Estimates for ideal, clean interfaces

Within surrogate r²SCAN+rVV10, Fm$\bar{3}$m Ni(100)/Pm$\bar{3}$m KTaO$_{3}$(100) (remark: this method failed a lab check: work of separation) is found to have a work of separation W$_{sep}$ of 0.52 J/m2.

Within surrogate r²SCAN+rVV10, P63/mmc NbSe2(0001) on F-43m GaSb(110) (remark: this method failed a lab check: work of separation) is found to have a work of separation W$_{sep}$ of 0.41 J/m2.

Pnma Ru4Si3(001) on P63/mmc MgMoN2(0001) was studied in surrogate r²SCAN+rVV10 (remark: this method failed a lab check: work of separation), where its work of separation W$_{sep}$ equals 2.15 J/m2.

R$\bar{3}$m CuAlO$_{2}$(11$\bar{2}$0)/P$\bar{3}$m1 Nd$_{2}$O$_{3}$(0001) was studied in surrogate r²SCAN+rVV10, where its work of separation W$_{sep}$ equals 1.49 J/m2.

Within surrogate r²SCAN+rVV10, P4/nmm LaOBr(001)/Fd$\bar{3}$m ZnAl$_{2}$O$_{4}$(110) is found to have a work of separation W$_{sep}$ of 0.58 J/m2.

Within surrogate r²SCAN+rVV10, C2/m NbAs$_{2}$(20$\bar{1}$)/P4/mcc TaTe$_{4}$(100) is found to have a work of separation W$_{sep}$ of 0.57 J/m2.

I4$_{1}$md NbAs(001)/Fm$\bar{3}$m PbSe(110) was studied in surrogate r²SCAN+rVV10 (remark: this method failed a lab check: work of separation), where its work of separation W$_{sep}$ equals 2.21 J/m2.

Im$\bar{3}$m W(111)/P6/mmm YCo$_{5}$(0001) was studied in surrogate r²SCAN+rVV10, where its work of separation W$_{sep}$ equals 5 J/m2.

Pnma Cs$_{2}$S(101)/Fm$\bar{3}$m Li$_{2}$O(111) was studied in surrogate r²SCAN+rVV10, where its work of separation W$_{sep}$ equals 0.22 J/m2.

Within surrogate r²SCAN+rVV10, P6$_{3}$/mmc Ru$_{2}$B$_{3}$(10$\bar{1}$2)/P4/mmm MnPd(110) is found to have a work of separation W$_{sep}$ of 3.69 J/m2.

Within surrogate r²SCAN+rVV10, Fd$\bar{3}$m HfW$_{2}$(111)/I4/mcm Zr$_{2}$Ni(110) is found to have a work of separation W$_{sep}$ of 5.78 J/m2.

P6/mmm ThNi$_{2}$(0001)/I4/mcm Hf$_{2}$Si(211) was studied in surrogate r²SCAN+rVV10, where its work of separation W$_{sep}$ equals 4.65 J/m2.

Within surrogate r²SCAN+rVV10, Pm$\bar{3}$n Nb$_{3}$Ge(110)/P4$_{2}$/mnm MoO$_{2}$(001) is found to have a work of separation W$_{sep}$ of 3.62 J/m2.

P4$_{2}$/mnm RuO$_{2}$(101)/Pm$\bar{3}$m ScPt(110) was studied in surrogate r²SCAN+rVV10, where its work of separation W$_{sep}$ equals 3.53 J/m2.

Within surrogate r²SCAN+rVV10, P6$_{3}$/mmc Tm(10$\bar{1}$1)/Fm$\bar{3}$m Al(100) is found to have a work of separation W$_{sep}$ of 2.67 J/m2.

Pm$\bar{3}$n V$_{3}$Si(110)/I4/m Nb$_{4}$N$_{5}$(001) was studied in surrogate r²SCAN+rVV10, where its work of separation W$_{sep}$ equals 4.01 J/m2.

C2/m Ni3Sn4(001) on P-4m2 InGaAs2(112) [zincblende (110)] was studied in surrogate r²SCAN+rVV10 (remark: this method failed a lab check: work of separation), where its work of separation W$_{sep}$ equals 1.19 J/m2.

Within surrogate r²SCAN+rVV10, Cmcm VB(010)/I4/mmm In(101) is found to have a work of separation W$_{sep}$ of 3.14 J/m2.

Within surrogate r²SCAN+rVV10, F-43m GaAs(100) on Fd-3m CoAl2O4(100) is found to have a work of separation W$_{sep}$ of 1.91 J/m2.

Within surrogate r²SCAN+rVV10, Cmcm Pd$_{3}$S(001)/Cmcm ZrGe$_{2}$(010) is found to have a work of separation W$_{sep}$ of 2.79 J/m2.

Within surrogate r²SCAN+rVV10, P4$_{2}$/mnm MoO$_{2}$(100)/R$\bar{3}$m B$_{13}$C$_{2}$(0001) is found to have a work of separation W$_{sep}$ of 3.99 J/m2.

Within surrogate r²SCAN+rVV10, lithium metasilicate-structured Li$_{2}$SiO$_{3}$(100) covered by Ba(110) (remark: this method failed a lab check: a work of adhesion's change between two substrates) is found to have a work of separation W$_{sep}$ of 0.36 J/m2.

Within surrogate r²SCAN+rVV10, Pm$\bar{3}$m TbZn(110)/P$\bar{3}$m1 Li$_{2}$CeP$_{2}$(0001) (remark: this method failed a lab check: work of separation) is found to have a work of separation W$_{sep}$ of 1.28 J/m2.

Pm-3m TbHg(100) on P6/mmm NbB2(11-20) was studied in surrogate r²SCAN+rVV10, where its work of separation W$_{sep}$ equals 3.5 J/m2.